These calculated values have been blurred a little, so none is exact

According to approximate HSE06, the F-on-O substitution and an empty Hf lattice site on neighbouring sites in m-HfO2 (remark: the host may rearrange around F_O–v_Hf(+2); a lower state of F_O–v_Hf(+2) may be missing; the host may rearrange around F_O–v_Hf(+1)) has a +2/+1 charge-state transition energy above the VBM of 0.12 eV. At the approximate HSE06 level, the N-on-C substitution with the Si monovacancy as its nearest neighbour in 3C-SiC shows a +1/0 ionization level above the VBM of -0.23 eV. According to approximate HSE06, a vacancy of O next to a vacancy of O in m-ZrO2 has a +2/+1 level, VBM-referenced of 4.18 eV.